Surrogate-model predictions

According to ML-r2SCAN+rVV10, the hcp Tl(10-10)/orthorhombic SiS2(110) interface (remark: this method failed a lab check: work of separation) has a work of interfacial separation of 0.3 J m⁻².